Within ML-r2SCAN+U and HSE06, Rb2CaCeO4 [P2/m] is found to have an electronic contribution to the dielectric constant of 3.45.

AsFeO<sub>6</sub>Sn [P4<sub>2</sub>nm] was studied in ML-DFT-HSE06, where its electronic contribution to the dielectric constant equals 4.55.

GaSi3N5 [P21] was studied in ML-DFT-HSE06, where its electronic contribution to the dielectric constant equals 4.13.

C<sub>6</sub>CoN<sub>6</sub>Rb<sub>3</sub> [P2<sub>1</sub>/c] was studied in ML-DFT-r2SCAN, where its electronic contribution to the dielectric constant equals 2.34.

Within ML-DFT-HSE06, Ga<sub>3</sub>InO<sub>6</sub> [Pm] is found to have an electronic contribution to the dielectric constant of 3.73.

B<sub>4</sub>FLiO<sub>6</sub> [C2] was studied in ML-DFT-HSE06, where its electronic contribution to the dielectric constant equals 2.22.

Within ML-r2SCANh, ClO<sub>24</sub>P<sub>3</sub>Pb<sub>10</sub>Sr<sub>5</sub> [P6<sub>3</sub>/m] is found to have an electronic contribution to the dielectric constant of 4.03.

F<sub>2</sub>Mg [P4<sub>2</sub>/mnm] was studied in ML-DFT-HSE06, where its electronic contribution to the dielectric constant equals 1.92.

Within ML-DFT-r2SCAN, LiO<sub>19</sub>Sb<sub>7</sub> [P-6c2] is found to have an optical dielectric constant calculated with r2SCAN of 4.14.

N<sub>2</sub>OSr<sub>2</sub> [I4<sub>1</sub>/amd] was studied in ML-r2SCANh, where its electronic contribution to the dielectric constant equals 4.49.

B<sub>6</sub>CrO<sub>18</sub>Sr<sub>6</sub>Y [R-3] was studied in ML-DFT-HSE06, where its electronic contribution to the dielectric constant equals 3.03.

Within ML-DFT-r2SCAN, Ag<sub>2</sub>F<sub>6</sub>Ru [P2<sub>1</sub>] is found to have an electronic contribution to the dielectric constant of 3.52.

Within ML-DFT-r2SCAN, As<sub>2</sub>In<sub>3</sub>LiSe<sub>2</sub> [P-4m2] is found to have an optical dielectric constant calculated with r2SCAN of 8.3.

Ba<sub>5</sub>Cr<sub>4</sub>FeO<sub>18</sub> [C2] was studied in ML-DFT-r2SCAN, where its optical dielectric constant calculated with r2SCAN equals 4.22.

BaCa<sub>5</sub>Te<sub>6</sub> [C2/m] was studied in ML-DFT-HSE06, where its electronic contribution to the dielectric constant equals 5.70.

BaHgO<sub>2</sub> [R-3m] was studied in ML-r2SCAN0, where its electronic contribution to the dielectric constant equals 3.10.

Within ML-DFT-r2SCAN, Be<sub>4</sub>CdSe<sub>5</sub> [P2<sub>1</sub>] is found to have an optical dielectric constant calculated with r2SCAN of 5.76.

O<sub>3</sub>Te [P-1] was studied in ML-DFT-r2SCAN, where its optical dielectric constant calculated with r2SCAN equals 4.00.

Within ML-r2SCAN and r2SCAN+rVV10, CaBr2 [R-3m] is found to have an electronic contribution to the dielectric constant of 3.06.

Within ML-DFT-r2SCAN, LaO<sub>6</sub>TeY [P321] is found to have an optical dielectric constant calculated with r2SCAN of 3.68.

Rb2Cu3HfF12 [Cm] was studied in ML-DFT-HSE06, where its electronic contribution to the dielectric constant equals 2.21.

Within ML-DFT-HSE06, Mg<sub>4</sub>O<sub>5</sub>Zn [Cmcm] is found to have an electronic contribution to the dielectric constant of 3.20.

Within ML-DFT-HSE06, KZnPO<sub>4</sub>·H<sub>2</sub>O [Pmn2<sub>1</sub>] is found to have an electronic contribution to the dielectric constant of 2.35.

Li2Ga2W3SeO16 [P2] was studied in ML-DFT-r2SCAN, where its optical dielectric constant calculated with r2SCAN equals 4.53.

K<sub>2</sub>Mg<sub>9</sub>O<sub>15</sub>PbSr<sub>3</sub> [P4bm] was studied in ML-r2SCAN and HSE06, where its electronic contribution to the dielectric constant equals 3.22.

Ra3La(BO3)3 [R-3] was studied in ML-DFT-HSE06, where its electronic contribution to the dielectric constant equals 3.12.

Within ML-DFT-r2SCAN, AlCuIn<sub>2</sub>Li<sub>2</sub>Te<sub>6</sub> [P2<sub>1</sub>] is found to have an optical dielectric constant calculated with r2SCAN of 7.15.

Cu<sub>2</sub>GePbS<sub>4</sub> [Ama2] was studied in ML-DFT-HSE06, where its electronic contribution to the dielectric constant equals 7.67.

Within ML-DFT-r2SCAN, CuHoSTe [P3m1] is found to have an optical dielectric constant calculated with r2SCAN of 9.1.

HfGeI6 [R3] was studied in ML-DFT-r2SCAN, where its optical dielectric constant calculated with r2SCAN equals 5.79.

Within ML-DFT-r2SCAN, Al<sub>2</sub>O<sub>5</sub>Si [Pmmn] is found to have an optical dielectric constant calculated with r2SCAN of 2.76.

Cu<sub>2</sub>S<sub>2</sub>Sr [Fddd] was studied in ML-HSE06, on the structure from r2SCAN+rVV10, where its high-frequency dielectric constant (HSE06) equals 6.70.